compound & space group & theory & volume-normalized absorption cross section of a small nanosphere in water (400–700 nm) [μm²/μm³] \\
\hline
Mg$_{5}$RhIn$_{4}$ & #123 & ML-r2SCAN & 10.0 \\
Tc2MnCuCo & P4/mmm & ML-r2SCAN & 9.01 \\